| Compound | Symmetry | Case | Theory | Remark | Result |
|---|---|---|---|---|---|
| non-crystalline C-H (4 at.% H, balance C, 3.389 g/cc) | - | - | ML-r2SCAN+rVV10 | a learned potential made the glass; the potential biases the coordination | mean coordination 3.9 |
| RbBH4 | P42/nmc | - | ML-DFT (r2SCAN) | - | net moment 0.000 μB per atom |
| AgAlSe2(101) on a monoclinic Ga2O3(100) substrate | - | - | ML-r2SCAN+rVV10 with HSE06 band edges | - | conduction offset (film less substrate) 0.97 eV |
| Co2TiPt | P4/mmm | - | ML-DFT (r2SCAN) | - | largest atomic moment 1.44 μB |
| LaBO3 | Pmma | - | ML-DFT (r2SCAN) | - | hole density of states mass 2.85 m_e |
| Ta4FeCu2Ge3O8 | P4/mcc | - | ML-DFT (r2SCAN) | - | resistivity times mean free path along worst axis 223 ×10⁻¹⁶ Ω m² |
| HgCd3S4 | P-43m | Li on Hg's site | ML-r2SCAN+rVV10 with HSE06 band edges | further charges may be stable | transition level below conduction band (0/-1) 1.57 eV |
| Bi3TaO6 | R-3 | - | ML-DFT (r2SCAN) | - | states at Fermi level with spin-orbit coupling 0.154 per eV per atom |
| NbMoCrMn | F-43m | - | ML-DFT (r2SCAN) | - | resistivity times mean free path 16.6 ×10⁻¹⁶ Ω m² |
| Y5SnMg6 | Immm | - | ML-DFT (r2SCAN) | - | Debye temperature 308 K |
| Zn9Co3Ir4Pt2 | P-6m2 | - | ML-DFT (r2SCAN) | - | interband ε2 (0.5 eV) 73 |
| Ca2NiIr3Si4 | P-4m2 | - | ML-DFT (r2SCAN) | - | formation energy with spin-orbit coupling -0.83 eV/atom |
| Sr2CaSc6Ni12Ge12 | P4/n | - | ML-DFT (r2SCAN) | - | highest plasma frequency 3.54 eV |
| NdSmSi2O7 | P213 | - | ML-DFT (r2SCAN) | 4f levels left out | predicted gap slope with log volume -5.20 eV |
| Ta2BiSe2S4 | R3m | - | ML-r2SCAN+rVV10 | - | rms Fermi velocity 2.84 ×10⁵ m/s |
| Bi12H11Cl3P3Ru | P-1 | - | ML-r2SCAN+rVV10 | - | net moment 0.000 μB per atom |
| RhSi2O(PO4)3 | P321 | - | ML-DFT (r2SCAN) | - | Poisson ratio 0.168 |
| SiOF2 | P21/c | - | ML-r2SCAN shifted to the HSE06 gap | - | predicted onset above band gap 0.806 eV |
| La3PdZn3Ge2 | P-62m | - | ML-DFT (r2SCAN) | - | transverse sound speed 1.99 km/s |
| Hf2Cu3Ga | P-3m1 | - | ML-DFT (r2SCAN) | - | cohesive energy 4.77 eV/atom |
| CdHfS2 | P21/m | - | ML-r2SCAN+rVV10 | - | rms Fermi velocity 5.26 ×10⁵ m/s |
| LiSbMoFe2B2 | Cmcm | - | ML-DFT (r2SCAN) | - | net moment 0.000 μB per atom |
| Mg4Ag5 | P-3 | - | ML-DFT (r2SCAN) | - | lowest plasma frequency 6.88 eV |
| Sc3Sb2Se | Immm | - | ML-r2SCAN+rVV10 | - | universal anisotropy index 0.81 |
| BeSc2S4(110) | Fd-3m | - | ML-DFT (r2SCAN) | - | predicted gap at face 0.86 eV |
| Cs2Al2Si3O10 | Fdd2 | - | ML-DFT (r2SCAN) | - | vibrational free energy (200 K) 72.0 meV/atom |
| LiAg2VO4 | I-4 | - | ML-r2SCAN with spin–orbit coupling | - | r2SCAN gap with the coupling 1.77 eV |
| Ca7H5K3O6 | P-1 | - | ML-r2SCAN+rVV10 shifted to the HSE06 gap | - | Abbe number 27.9 |
| CrCo2GeC | Cmcm | - | ML-DFT (r2SCAN) | - | largest spin moment within a sphere 1.99 μB |
| Ba3MgPtO6(11-20) | R-3c | - | ML-DFT (r2SCAN) | - | tensile surface stress averaged over directions 1.08 N/m |
| Hf3Fe26Sn6As3Rh3 | Cmm2 | - | ML-DFT (r2SCAN) | - | elastic constant (C11) 229 GPa |
| NaPt3Si2 | Imm2 | - | ML-DFT (r2SCAN) | - | interband ε2 (2 eV) 15.3 |